Approximate values from a learned model for real and hypothetical materials (not simulated directly):

We ran ML-r2SCAN meta-GGA on Ca₂AlGa₄Ge₄Pt₉ (space group P-4m2, tetragonal) and found that its ε″ (interband, 0.75 eV) is 37.8.